Crystal  Method  Remark  Vth change [V]
a-SiO2/(Al,P)Ox/a-HfO2 (Al:P = 50:50 in the interlayer)  ML-r²SCAN  a learned potential made the glass; this method failed a lab check; the HfO2 is largely crystalline  -0.103
a-SiO2/(Lu,Ga)Ox/a-HfO2 (Lu:Ga = 75:25 in the interlayer)  ML-r²SCAN  a learned potential made the glass; this method failed a lab check; the HfO2 is largely crystalline  -0.171
a-SiO2/(Ce,Pr)Ox/a-HfO2 (Ce:Pr = 75:25 in the interlayer)  ML-r²SCAN  a learned potential made the glass; this method failed a lab check; the HfO2 is largely crystalline  -0.500
a-SiO2/(Te,Rb)Ox/a-HfO2 (Te:Rb = 75:25 in the interlayer)  ML-r²SCAN  a learned potential made the glass; this method failed a lab check; the HfO2 is largely crystalline  -1.238
amorphous SiO2/HfO2 interface with 3.6×10¹⁴ niobium atoms per cm² added as an oxide layer  ML-r²SCAN  a learned potential made the glass; this method failed a lab check; the HfO2 is largely crystalline  -0.238
a-SiO2/(Nb,Na)Ox/a-HfO2 (Nb:Na = 75:25 in the interlayer)  ML-r²SCAN  a learned potential made the glass; this method failed a lab check; the HfO2 is largely crystalline  -0.650
a-SiO2/(W,Ti)Ox/a-HfO2 (W:Ti = 75:25 in the interlayer)  ML-r²SCAN  a learned potential made the glass; this method failed a lab check; the HfO2 is largely crystalline  -0.191
amorphous SiO2/HfO2 with an oxide layer of 50% Po and 50% Mg  ML-r²SCAN  a learned potential made the glass; this method failed a lab check; the HfO2 is largely crystalline  -0.708
a-SiO2/(Mg,Rb)Ox/a-HfO2 (Mg:Rb = 50:50 in the interlayer)  ML-r²SCAN  a learned potential made the glass; this method failed a lab check; the HfO2 is largely crystalline  -1.282
a-SiO2/(Li,Nb)Ox/a-HfO2 (Li:Nb = 75:25 in the interlayer)  ML-r²SCAN  a learned potential made the glass; this method failed a lab check; the HfO2 is largely crystalline  -0.805
a-SiO2/(Ca,Pr)Ox/a-HfO2 (Ca:Pr = 50:50 in the interlayer)  ML-r²SCAN  a learned potential made the glass; this method failed a lab check; the HfO2 is largely crystalline  -0.777
a-SiO2/(Pm,V)Ox/a-HfO2 (Pm:V = 75:25 in the interlayer)  ML-r²SCAN  a learned potential made the glass; this method failed a lab check; the HfO2 is largely crystalline  -0.419
amorphous SiO2/HfO2 with an oxide layer of 50% Ag and 50% Y, at 10.9×10¹⁴ cations/cm²  ML-r²SCAN  a learned potential made the glass; this method failed a lab check; the HfO2 is largely crystalline  -0.855
a-SiO2/(Gd,Eu)Ox/a-HfO2 (Gd:Eu = 75:25 in the interlayer)  ML-r²SCAN  a learned potential made the glass; this method failed a lab check; the HfO2 is largely crystalline  -0.451
a-SiO2/(Ho,Rb)Ox/a-HfO2 (Ho:Rb = 75:25 in the interlayer)  ML-r²SCAN  a learned potential made the glass; this method failed a lab check; the HfO2 is largely crystalline  -0.762
amorphous SiO2/HfO2 with an oxide layer of 75% Ge and 25% Tl  ML-r²SCAN  a learned potential made the glass; this method failed a lab check; the HfO2 is largely crystalline  -0.508
a-SiO2/(Lu,W)Ox/a-HfO2 (Lu:W = 50:50 in the interlayer)  ML-r²SCAN  a learned potential made the glass; this method failed a lab check; the HfO2 is largely crystalline  -0.099
a-SiO2/(P,V)Ox/a-HfO2 (P:V = 75:25 in the interlayer)  ML-r²SCAN  a learned potential made the glass; this method failed a lab check; the HfO2 is largely crystalline  -0.457
a-SiO2/(Li,Th)Ox/a-HfO2 (Li:Th = 75:25 in the interlayer)  ML-r²SCAN  a learned potential made the glass; this method failed a lab check; the HfO2 is largely crystalline  -0.838
amorphous SiO2/HfO2 with a mixed-oxide dipole layer (50% Ac, 50% Lu, 10.9×10¹⁴ cations/cm²)  ML-r²SCAN  a learned potential made the glass; this method failed a lab check; the HfO2 is largely crystalline  -0.428
a-SiO2/(Ge,W)Ox/a-HfO2 (Ge:W = 50:50 in the interlayer)  ML-r²SCAN  a learned potential made the glass; this method failed a lab check; the HfO2 is largely crystalline  -0.198
amorphous SiO2/HfO2 with an oxide layer of 50% Mo and 50% Zr  ML-r²SCAN  a learned potential made the glass; this method failed a lab check; the HfO2 is largely crystalline  -0.177
a-SiO2/(Sr,Zr)Ox/a-HfO2 (Sr:Zr = 75:25 in the interlayer)  ML-r²SCAN  a learned potential made the glass; this method failed a lab check; the HfO2 is largely crystalline  -0.946
a-SiO2/(Ta,La)Ox/a-HfO2 (Ta:La = 75:25 in the interlayer)  ML-r²SCAN  a learned potential made the glass; this method failed a lab check; the HfO2 is largely crystalline  -0.264
a-SiO2/(Tl,Zr)Ox/a-HfO2 (Tl:Zr = 75:25 in the interlayer)  ML-r²SCAN  a learned potential made the glass; this method failed a lab check; the HfO2 is largely crystalline  -0.977
a-SiO2/(Li,Zr)Ox/a-HfO2 (Li:Zr = 75:25 in the interlayer)  ML-r²SCAN  a learned potential made the glass; this method failed a lab check; the HfO2 is largely crystalline  -0.739
a-SiO2/(V,W)Ox/a-HfO2 (V:W = 75:25 in the interlayer)  ML-r²SCAN  a learned potential made the glass; this method failed a lab check; the HfO2 is largely crystalline  -0.221
a-SiO2/(Zr,Ge)Ox/a-HfO2 (Zr:Ge = 75:25 in the interlayer)  ML-r²SCAN  a learned potential made the glass; this method failed a lab check; the HfO2 is largely crystalline  -0.095
a-SiO2/(Rb,Nb)Ox/a-HfO2 (Rb:Nb = 75:25 in the interlayer)  ML-r²SCAN  a learned potential made the glass; this method failed a lab check; the HfO2 is largely crystalline  -1.645
amorphous SiO2/HfO2 with an oxide layer of 75% Zr and 25% V  ML-r²SCAN  a learned potential made the glass; this method failed a lab check; the HfO2 is largely crystalline  -0.144
a-SiO2/(C,Pr)Ox/a-HfO2 (C:Pr = 75:25 in the interlayer)  ML-r²SCAN  a learned potential made the glass; this method failed a lab check; the HfO2 is largely crystalline  -0.618
amorphous SiO2/HfO2 with an oxide layer of 50% Sc and 50% Ti  ML-r²SCAN  a learned potential made the glass; this method failed a lab check; the HfO2 is largely crystalline  -0.070